Estimates, from a fitted model

Columns: ML-estimated thermal conductivity [W/(m K)]; ML-estimated shear modulus G [GPa]; ML-estimated highest Raman-active frequency [cm^-1]
WMoIn₅Y₃O₁₆ | 2.09 67 780
LaNiSO (P4/nmm) | 2.89 45 470
RhScO₃ | 7.8 90 660
Ce0.98Tm0.02Pt5 | 22.8 80 230
Ba₀.₇₄Cd₀.₂₆Se | 1.09 21 170
OsSi3 | 21.4 110 460
AgH (Fm-3m) | 4.10 19 980
Zr₀.₅₇Ti₀.₄₃CoSb (F4̄3m, #216) | 11.8 79 270
ScHO | 8.9 72 1300
Zn₀.₉₈Be₀.₀₂Se | 9.4 29 310
Li₂KSb | 2.96 16 340
Y₃H₂AgTe₂Se₂ | 1.45 29 810
AsCl₁₅HfINb₃ | 0.73 8 460
AgEr₃I₁₀ | 0.411 7.6 180
Re₂Sm₂O₇ | 3.07 80 730
Bi₂Cs₃I₆Br₃ (P3̄m1, #164) | 0.208 6.7 170
Cu₃As₇Ge | 2.91 36 280
SmLi₉Se₆ | 2.17 25 370
ZnAg2GeTe4 | 0.97 16 220
Er₀.₀₆KGd₀.₉₄F₄ | 2.96 26 420
Ba2CoSO6 | 2.19 37 1000
Fe₂TaLu₃B₂O₁₃ | 3.01 63 1200
GdIO | 2.73 24 480
SnMgP₂ | 7.8 28 370
ZnSiSb0.4As1.6 (I-42d) | 7.6 42 410
InTl₉Te₆ | 0.384 13 140
BiAgNdNaS₄ | 0.66 24 280
N₀.₃In₀.₇H₃ | 1.94 6.9 2500
Cu₀.₆₂Ag₀.₃₈InTe₂ | 1.78 17 180
Al₅Tb₃S₁₂ | 2.09 38 480
Co₂TbSb₂ (I4/mmm, #139) | 11.7 48 250
LiK₃Si₂O₆ | 1.62 27 1000